Approximate values: calculated results with some random noise added.

The approximate r²SCAN with HSE06 band edges value of the hole barrier for ScRu on GaAs(001) (remark: this method failed its lab check) is 1.10 eV.
The short answer is that the approximate r²SCAN with hybrid band edges hole barrier for amorphous B2Hf2O7 on GaP (remark: a learned potential made the glass; this method failed its lab check) is about 2.59 eV.
System: TiCo2 on AlN(10-10) (remark: this method failed its lab check); functional: approximate r²SCAN with HSE06 band edges; hole barrier: about 2.5 eV.
According to approximate r²SCAN with HSE06 band edges, the hole barrier for WIr/c-BN(110) (remark: this method failed its lab check) equals about 2.49 eV.
For the hole barrier for Ta2AlC on Si(111) (remark: this method failed its lab check), the approximate r²SCAN with HSE06 band edges value is about 1.0 eV.
Approximate r²SCAN+rVV10 with HSE06 band edges predicts the hole barrier for Cmcm ScSi(001) on R-3m NaHF2(01-12) (remark: this method failed a lab check: a barrier's change between two metals on one substrate) to be 7.47 eV.
At the approximate r²SCAN+rVV10 with HSE06 band edges level, the hole barrier for IrO$_2$(110)/GaTe monolayer (remark: this method failed a lab check: a barrier's change between two contacts, against spectra) is about 0.44 eV.
When P63/mmc NiAs(10-10) on F-43m AlAs(110) (remark: this method failed a lab check: a barrier's change between two metals on one substrate) is treated with approximate r²SCAN+rVV10 with HSE06 band edges, the hole barrier is about 1.09 eV.
